# ML estimates for known or invented materials (not first-principles results)

BN(0001) (P63/mmc)/Ag(111) (Fm-3m)
functional: ML-r2SCAN+rVV10
remark: this method failed a lab check
work of separation: 0.49 J/m²

LiRhO2(0001) (R-3m)/LiF(100) (Fm-3m)
functional: ML-r2SCAN+rVV10
remark: this method failed a lab check
work of separation: 0.69 J/m²

P42/nmc HfO2(100) on I-42m Cu2ZnGeS4(001)
functional: ML-r2SCAN+rVV10
remark: this method failed a lab check
work of separation: 0.97 J/m²

BaTe3(101) (P-421m)/Ge(111) (Fd-3m)
functional: ML-r2SCAN+rVV10
remark: this method failed a lab check
work of separation: 1.05 J/m²

CoSn2(101) (I4/mcm)/SnO2(100) (P42/mnm)
functional: ML-r2SCAN+rVV10
remark: this method failed a lab check
work of separation: 0.93 J/m²

HgIn(10-14) (R-3m)/Cr3B4(001) (Immm)
functional: ML-r2SCAN+rVV10
remark: this method failed a lab check
work of separation: 2.69 J/m²

Ba4As2O(101) (I4/mmm)/BiVO4(010) (Pbcn)
functional: ML-r2SCAN+rVV10
remark: this method failed a lab check
work of separation: 1.04 J/m²

R-3c LaCuO3(11-20) on P63/mmc Ti(0001)
functional: ML-r2SCAN+rVV10
remark: this method failed a lab check
work of separation: 6.76 J/m²

Rb2PbCl6(111) (Fm-3m)/LaOS(110) (Cmce)
functional: ML-r2SCAN+rVV10
remark: this method failed a lab check
work of separation: 0.78 J/m²

As2Te3(201) (C2/m)/Cu2GeS3(010) (Cc)
functional: ML-r2SCAN+rVV10
remark: this method failed a lab check
work of separation: 0.30 J/m²

Pnnm InS(100) on Pnma SrSnO3(001)
functional: ML-r2SCAN+rVV10
remark: this method failed a lab check
work of separation: 1.02 J/m²

MoTe2(0001) (P63/mmc)/Nb2Se(100) (C2/m)
functional: ML-r2SCAN+rVV10
remark: this method failed a lab check
work of separation: 0.65 J/m²